compound  space group  case  theory  depth of the defect's deepest level from the nearer band edge [eV]
Ti3Si6O14  P1  substitutional tellurium impurity at the titanium site  ML-r²SCAN, against HSE06's band edges  0.92
LiCdTeCl  I2_12_12_1  substitutional sulfur impurity at the chlorine site  ML-r²SCAN+rVV10, against HSE06's band edges  0.71
KNi2GaO6  P-31m  Co on Ni's site  ML-r²SCAN, against HSE06's band edges  0.98
Ca2CdO3  P-3m1  interstitial Ni  ML-r²SCAN, against HSE06's band edges  1.65
BeGaAlO4  Pnma  interstitial Ni  ML-r²SCAN, against HSE06's band edges  2.93
Cs4Sn3Rh2O12  P2_1/m  arsenic in an interstitial position  ML-r²SCAN, against HSE06's band edges  0.76
ZnBe3Te4  P6_3mc  hydrogen in an interstitial position  ML-r²SCAN+rVV10, against HSE06's band edges  0.56
Ba2Zn3F10  C2/m  substitutional rubidium impurity at the barium site  ML-r²SCAN+rVV10, against HSE06's band edges  1.50
MgFeScO4  Imma  substitutional manganese impurity at the iron site  ML-r²SCAN, against HSE06's band edges  1.74
BaSrGe2O6  P-1  substitutional palladium impurity at the barium site  ML-r²SCAN, against HSE06's band edges  1.82
Sr3LaZr4AsO11  P2_1  copper in an interstitial position  ML-r²SCAN, against HSE06's band edges  0.75
CdAlAsSe  R3m  Si on Se's site  ML-r²SCAN+rVV10, against HSE06's band edges  0.93
ScHf2O4(AsO4)  I-42m  hydrogen in an interstitial position  ML-r²SCAN, against HSE06's band edges  1.91
antifluorite potassium telluride  -  substitutional phosphorus impurity at the tellurium site  ML-r²SCAN+rVV10, against HSE06's band edges  1.04
LaCu2BiTeSe3  P63mc  interstitial H  ML-r²SCAN, against HSE06's band edges  0.293
B8NAs5P2  Pm  chlorine in an interstitial position  ML-r²SCAN, against HSE06's band edges  0.52
In2O3  Ia-3  Mg on In's site  ML-r²SCAN, against HSE06's band edges  1.03
InAlN2  Pmc21  Co on Al's site  ML-r²SCAN, against HSE06's band edges  0.92
zinc silicate-II  -  carbon in an interstitial position  ML-r²SCAN, against HSE06's band edges  2.12
Y3NbO7  Pnma  substitutional lead impurity at the yttrium site  ML-r²SCAN, against HSE06's band edges  1.95
Sr6ZrO8  Fm-3m  hydrogen in an interstitial position  ML-r²SCAN, against HSE06's band edges  1.40
AgAuAl2O4  P-6m2  substitutional nitrogen impurity at the oxygen site  ML-r²SCAN, against HSE06's band edges  0.333
Cu2ZnGeTeS3  Cm  Sc on Cu's site  ML-r²SCAN, against HSE06's band edges  0.441
yttrium gallium garnet (Y3Ga5O12)  -  fluorine in an interstitial position  ML-r²SCAN, against HSE06's band edges  2.14